Neural-network predictions (not first-principles results):

Calculations on AgZn2AlO4 (C2) with ML-r2SCAN yield a density of 5.6 g/cm³. With ML-r²SCAN+rVV10 shifted to the HSE06 gap, we obtain for Hg5H6O3 (P21/c) a refractive index at long wavelengths of 2.4. With ML-r²SCAN shifted to the HSE06 gap, we obtain for Na2Al2Sb2O7 (P-3m1) a refractive index at 589 nm of 1.8. Calculations on RaCl2O8 (C2/m) with ML-r²SCAN shifted to the HSE06 gap yield a Abbe number of 75.